Estimates from a network trained on simulations for possibly hypothetical materials:

## CuH39C21S2IN9 in P21/c
ML-r2SCAN+rVV10 results
effective mass of electrons: 6.8 m_0

## SbGaF$_8$ in P2$_1$/m
ML-r2SCAN+rVV10 results
hole effective mass: 16.9 m_0

## cobalt iron aluminum selenide CoFeAlSe$_4$ in P4$_1$22, $\mathrm{Ag_{i}}$ defect
an ML model of the study of a defect (r2SCAN+rVV10, against HSE06's band edges) results
remark: further charges may be stable
mid-gap defect formation energy in the most favourable chemical-potential limit: 1.46 eV

## barium calcium molybdenum nitride BaCa$_2$MoN$_4$ in Pmn2$_1$, temperature: 300 K
ML-r2SCAN results
lattice contribution to thermal conductivity in the isotopically pure limit: 4.4 W m⁻¹ K⁻¹

## HgZrO3 in Pnma
ML-r2SCAN results
high-frequency dielectric constant: 6.01

## Li2YTa2O7 in I4/mmm, (103) surface
ML-r2SCAN results
surface energy per unit area: 0.95 J/m^2

## HSr2Y2Ge2O8(TaO4) in Ibca
ML-HSE06 results
ΔH$_f$: -2.77 eV per atom

## iron aluminum silicide Fe$_2$Al$_7$Si$_2$ in P2$_1$/c
ML-r2SCAN results
estimated bandgap: 0.00 eV

## YCu2 on BeTe(110)
ML-r2SCAN results
specific interfacial energy: -0.71 J/m^2

## Sn(100) on Si$_3$N$_4$(10−10) (β-silicon nitride structure)
ML-r2SCAN+rVV10 with HSE06 band edges results
n-type Schottky barrier: 3.48 eV

## LaPS in Pnma, S on La's site
ML-DD-RSH-CAM results
remark: further charges may be stable
(1−/0) level relative to the valence band maximum: 0.45 eV

## Pb(111)–monolayer MoSSe (Se side down) interface
ML-r2SCAN+rVV10 results
unrelaxed work of separation W$_{sep}$: 0.42 J/m^2